Machine-learning estimates for possibly hypothetical materials (not simulated directly)

Ca5Si3/c-BN(001) interface | ML-r2SCAN with HSE06 band edges (remark: this method failed a lab check) | electron barrier: 3.26 eV
In/ZnTe(110) interface | ML-r2SCAN with HSE06 band edges (remark: this method failed a lab check) | electron barrier: 1.14 eV
VPt2/AlP(001) interface | ML-r2SCAN with HSE06 band edges (remark: this method failed a lab check) | electron barrier: 0.82 eV
LaIr2/ZnO(000-1) interface | ML-r2SCAN with HSE06 band edges (remark: this method failed a lab check) | electron barrier: 0.05 eV
ScPt3/AlAs(110) interface | ML-r2SCAN with HSE06 band edges (remark: this method failed a lab check) | electron barrier: 0.83 eV
Zr2Si on AlGaAs2(001) | ML-r2SCAN with HSE06 band edges (remark: this method failed a lab check) | electron barrier: 0.80 eV
NbB2/N-terminated diamond(001) interface | ML-r2SCAN with HSE06 band edges (remark: this method failed a lab check) | electron barrier: 3.36 eV
TaV2/InP(001) interface | ML-r2SCAN with HSE06 band edges (remark: this method failed a lab check) | electron barrier: 0.41 eV
YB2/ZnO(0001) interface | ML-r2SCAN with HSE06 band edges (remark: this method failed a lab check) | electron barrier: -0.43 eV
TiB/GaN(0001) interface | ML-r2SCAN with HSE06 band edges (remark: this method failed a lab check) | electron barrier: 0.69 eV
AuZn/diamond(111) interface | ML-r2SCAN with HSE06 band edges (remark: this method failed a lab check) | electron barrier: 4.30 eV
TiIr/F-terminated diamond(001) interface | ML-r2SCAN with HSE06 band edges (remark: this method failed a lab check) | electron barrier: 0.70 eV
Au3In/GaN(10-10) interface | ML-r2SCAN with HSE06 band edges (remark: this method failed a lab check) | electron barrier: 1.19 eV
Au2Ga on AlN(000-1) | ML-r2SCAN with HSE06 band edges (remark: this method failed a lab check) | electron barrier: 2.95 eV
BePd/Si(110) interface, with Be segregated at the interface | ML-r2SCAN with HSE06 band edges (remark: this method failed a lab check) | electron barrier: 0.57 eV
Pd3Pb on Si(001), with segregated Sn | ML-r2SCAN with HSE06 band edges (remark: this method failed a lab check) | electron barrier: 0.59 eV
Hf3Ge2/CdZnTe2(001) interface | ML-r2SCAN with HSE06 band edges (remark: this method failed a lab check) | electron barrier: 0.78 eV
CoIn3/Si(110) interface | ML-r2SCAN with HSE06 band edges (remark: this method failed a lab check) | electron barrier: 0.59 eV
Ti2N/H-terminated diamond(110) interface | ML-r2SCAN with HSE06 band edges (remark: this method failed a lab check) | electron barrier: 4.84 eV
V3Pd/β-Ga2O3(001) interface | ML-r2SCAN with HSE06 band edges (remark: this method failed a lab check) | electron barrier: 0.03 eV
SrSi/GaN(10-10) interface | ML-r2SCAN with HSE06 band edges (remark: this method failed a lab check) | electron barrier: 0.81 eV
MgY/CdZnTe2(001) interface | ML-r2SCAN with HSE06 band edges (remark: this method failed a lab check) | electron barrier: 0.29 eV
RhPb on F-terminated diamond(001) | ML-r2SCAN with HSE06 band edges (remark: this method failed a lab check) | electron barrier: 1.20 eV
YCo5 on SiGe(001) | ML-r2SCAN with HSE06 band edges (remark: this method failed a lab check) | electron barrier: 0.52 eV
NbB2/Si(111) interface, with Ge segregated at the interface | ML-r2SCAN with HSE06 band edges (remark: this method failed a lab check) | electron barrier: 0.49 eV
V3Si/6H-SiC(0001) interface | ML-r2SCAN with HSE06 band edges (remark: this method failed a lab check) | electron barrier: 0.69 eV
TaNi2Ga on AlGaN2(000-1) | ML-r2SCAN with HSE06 band edges (remark: this method failed a lab check) | electron barrier: 1.96 eV
YCu2 on O-terminated diamond(111) | ML-r2SCAN with HSE06 band edges (remark: this method failed a lab check) | electron barrier: 4.45 eV
LaPd3/AlN(0001) interface | ML-r2SCAN with HSE06 band edges (remark: this method failed a lab check) | electron barrier: 2.64 eV
ErH2 on SiGe(001) | ML-r2SCAN with HSE06 band edges (remark: this method failed a lab check; 4f levels left out) | electron barrier: 0.33 eV
VN/GaAs(110) interface | ML-r2SCAN with HSE06 band edges (remark: this method failed a lab check) | electron barrier: 0.75 eV
Y5Si3/α-Ga2O3(11-20) interface | ML-r2SCAN with HSE06 band edges (remark: this method failed a lab check) | electron barrier: 0.22 eV